Estimated by a model fitted to DFT

We ran ML-estimated r2SCAN+rVV10 on the hexagonal NiSb(10-10)/rhombohedral MgCN2(11-20) interface (remark: this method failed a lab check: work of separation) and found that its ideal work of separation (W_sep) is 0.35 J m-2.
When I4/mcm Ir3Si(001) on Pm-3n Nb3Ge(111) is calculated with ML-estimated r2SCAN+rVV10, the ideal work of separation (W_sep) is 5.07 J m-2.
When the Nb(110)/MgO(110) (rock salt structure) interface is calculated with ML-estimated r2SCAN+rVV10 (remark: this method failed a lab check: a work of adhesion's change between two substrates), the separation work is 2.1 J m-2.
We ran ML-estimated r2SCAN+rVV10 on the tetragonal MoSi2(001)/hexagonal YB2(11-20) interface and found that its ideal work of separation (W_sep) is 2.92 J m-2.
We ran ML-estimated r2SCAN+rVV10 on Pnma PdGe(111) on P63/mcm Mn5Ge3(10-10) and found that its ideal work of separation (W_sep) is 2.25 J m-2.
When the cubic YIr2(100)/cubic HfB12(110) interface is calculated with ML-estimated r2SCAN+rVV10, the ideal work of separation (W_sep) is 4.13 J m-2.
When the tetragonal HfH2(101)/tetragonal Sr3SiO5(100) interface is calculated with ML-estimated r2SCAN+rVV10 (remark: this method failed a lab check: work of separation), the ideal work of separation (W_sep) is 0.84 J m-2.
We ran ML-estimated r2SCAN+rVV10 on Ru(0001) on KMgF3(110) (cubic perovskite structure) (remark: this method failed a lab check: a work of adhesion's change between two substrates) and found that its separation work is 0.64 J m-2.
When Pbcm TlF(100) on Fm-3m NdN(100) is calculated with ML-estimated r2SCAN+rVV10, the ideal work of separation (W_sep) is 0.6 J m-2.
When Fm-3m TiC(100) on P-3m1 MgI2(0001) is calculated with ML-estimated r2SCAN+rVV10 (remark: this method failed a lab check: work of separation), the ideal work of separation (W_sep) is 0.21 J m-2.
When the hexagonal YB2(10-11)/Nowotny–Juza LiZnN(110) interface is calculated with ML-estimated r2SCAN+rVV10 (remark: this method failed a lab check: work of separation), the ideal work of separation (W_sep) is 2.35 J m-2.
When F-43m InP(111)B on P63mc PbI2(0001) [4H polytype] is calculated with ML-estimated r2SCAN+rVV10, the ideal work of separation (W_sep) is 0.16 J m-2.